# ML estimates for possibly hypothetical materials (not first-principles results)

Compound	Symmetry	Method	Bulk modulus [GPa]
trigonal ordered SiAs₀.₇₅P₀.₂₅	No. 165	ML-r2SCAN+rVV10	37.3
orthorhombic IrNi₂La₂	No. 71	ML-r2SCAN	99